Surrogate-model predictions for known or invented materials (not simulated directly)

ML-DFT-r2SCAN gives the (21-31) surface of SiC (space group P-6m2) an ionisation energy of 5.26 eV.
ML-DFT-r2SCAN predicts that Mg₂GeO₄(1 0 2) (space group Pbca, No. 61) has an ionisation energy of 6.08 eV.